Surrogate-model predictions

| Compound | Method | Remark | Result |
|---|---|---|---|
| cubic KCl(110) grown on trigonal Te(10-10) | ML-predicted r2SCAN+rVV10 | - | work of separation (WoS) 0.25 J m⁻² |
| Al(111) on SiO2(0001) (quartz structure) | ML-predicted r2SCAN+rVV10 | this method failed a lab check: a work of adhesion's change between two substrates | interfacial cleavage energy 0.25 J m⁻² |
| rhombohedral LiRhO2(10-14) grown on cubic RbMnF3(100) | ML-predicted r2SCAN+rVV10 | - | work of separation (WoS) 1.75 J m⁻² |
| orthorhombic ZrSi2(021) grown on orthorhombic TiSi(210) | ML-predicted r2SCAN+rVV10 | - | work of separation (WoS) 2.55 J m⁻² |
| orthorhombic GdGaO3(001) grown on cubic BaF2(111) | ML-predicted r2SCAN+rVV10 | - | work of separation (WoS) 1.2 J m⁻² |
| cubic NdCd(100) grown on orthorhombic ZrGe(010) | ML-predicted r2SCAN+rVV10 | - | work of separation (WoS) 2.46 J m⁻² |
| tetragonal NbAs(101) grown on cubic Ge(111) | ML-predicted r2SCAN+rVV10 | this method failed a lab check: work of separation | work of separation (WoS) 1.76 J m⁻² |
| La(111)/VSi-terminated V3Si(001) stack | ML-predicted r2SCAN+rVV10 | this method has passed no lab check, and failed one on pairs that react | interfacial cleavage energy 3.03 J m⁻² |
| tetragonal MgF2(100) grown on orthorhombic Ca2Si(001) | ML-predicted r2SCAN+rVV10 | - | work of separation (WoS) 0.77 J m⁻² |
| P63/mmc La(0001) on P63/mcm Hf5Si3(10-10) | ML-predicted r2SCAN+rVV10 | - | work of separation (WoS) 2.75 J m⁻² |
| Pm-3m LaB6(111) on P4/mmm PdHg(101) | ML-predicted r2SCAN+rVV10 | - | work of separation (WoS) 1.85 J m⁻² |
| cubic Cu(100) grown on cubic ZnS(111)A | ML-predicted r2SCAN+rVV10 | this method failed a lab check: work of separation | work of separation (WoS) 1.27 J m⁻² |
| hexagonal LiPd(10-10) grown on cubic PrMg(100) | ML-predicted r2SCAN+rVV10 | - | work of separation (WoS) 2.78 J m⁻² |
| Fd-3m YPt2(100) on Pnma PtGe(001) | ML-predicted r2SCAN+rVV10 | - | work of separation (WoS) 2.88 J m⁻² |
| I4/mmm Ba2PbO4(001) on Pnma GeS(100) | ML-predicted r2SCAN+rVV10 | - | work of separation (WoS) 0.92 J m⁻² |
| tetragonal TaP(103) grown on cubic Ni(100) | ML-predicted r2SCAN+rVV10 | - | work of separation (WoS) 3.92 J m⁻² |